Estimates, from a fitted model

Columns: ML-estimated elastic constant C44 [GPa]; ML-estimated thermal conductivity κ [W/(m K)]; ML-estimated highest phonon frequency [cm⁻¹]
Na₁₃P₄N₁₀Cl₃ 28.8 2.2 1166
CeZr 22.7 12 149
Rb₂NaDyMg₃Br₁₂ 6.8 0.47 281
V₀.₄₆Cr₀.₅₄ 51 55 322
MnCdCO₄ 34.8 2.6 1413
CoTe12 20.0 0.9 185
Si7Mo3 194 27 442
Zr(MoS₄)₂ 20.1 2.2 535